ML-r²SCAN+rVV10 predicts that bilayer ZrTiS4 (remark: this method failed a lab check) has a work of separation of 0.296 J/m².